Surrogate-model predictions

| Crystal | Functional | Remark | Work of separation W_sep [J/m2] |
|---|---|---|---|
| Ti3Se4(10-10) on a TmIn3(100) substrate | surrogate r2SCAN+rVV10 | - | 1.42 |
| Pt(100) on a Ni(100) substrate | surrogate r2SCAN+rVV10 | - | 4.86 |
| SrMg(100) on a LaZn(110) substrate | surrogate r2SCAN+rVV10 | - | 1.45 |
| P4/mmm TiAl(110) on Cmc21 Cs2S3(110) | surrogate r2SCAN+rVV10 | this method failed a lab check: work of separation | 0.93 |
| Nb(100) on a CaTe(100) substrate | surrogate r2SCAN+rVV10 | this method failed a lab check: work of separation | 1.45 |
| PdCoO2(0001) on a B13C2(01-12) substrate | surrogate r2SCAN+rVV10 | - | 4.82 |
| Pm-3m HoTl(111) on Fd-3m YIr2(111) | surrogate r2SCAN+rVV10 | - | 3.85 |
| P6/mmm LaCu2(10-11) on P63/mmc Ho(0001) | surrogate r2SCAN+rVV10 | - | 2.41 |
| CoSi2(110) on a CdF2(111) substrate | surrogate r2SCAN+rVV10 | this method failed a lab check: work of separation | 0.92 |
| W2C(010) on a PbSb2O6(11-20) substrate | surrogate r2SCAN+rVV10 | this method failed a lab check: work of separation | 3.9 |
| CeO2(111) on a KHoS2(0001) substrate | surrogate r2SCAN+rVV10 | - | 0.39 |
| SiTe2(0001) on a ZnSiN2(100) substrate | surrogate r2SCAN+rVV10 | this method failed a lab check: work of separation | 0.58 |
| Pd2B(110) on an Ag2SiO3(001) substrate | surrogate r2SCAN+rVV10 | this method failed a lab check: work of separation | 2.05 |
| Cu3Au(111) on a CuGaS2(103) substrate | surrogate r2SCAN+rVV10 | this method failed a lab check: work of separation | 1.6 |
| YP(100) on a Pd3Te2(021) substrate | surrogate r2SCAN+rVV10 | - | 1.38 |
| YAg(110) on a SmSF(001) substrate | surrogate r2SCAN+rVV10 | this method failed a lab check: work of separation | 1.77 |
| NbIr(101) on a MoP(10-11) substrate | surrogate r2SCAN+rVV10 | - | 4.16 |
| MgAg(110) on a NbTe4(100) substrate | surrogate r2SCAN+rVV10 | - | 0.98 |
| Ir3Ge7(100) on a TiIr3(100) substrate | surrogate r2SCAN+rVV10 | - | 4.15 |
| β-MoTe2(001) on a PdSi(111) substrate | surrogate r2SCAN+rVV10 | - | 1.01 |
| HfMo2(100) on a Ta2GaC(0001) substrate | surrogate r2SCAN+rVV10 | - | 4.93 |
| Cd(0001) on a TaO2(101) substrate | surrogate r2SCAN+rVV10 | - | 1.05 |
| LaSF(001) on a Rb3AuO(100) substrate | surrogate r2SCAN+rVV10 | - | 0.54 |
| YPd3(100) on a NiO(100) substrate | surrogate r2SCAN+rVV10 | this method failed a lab check: work of separation | 1.72 |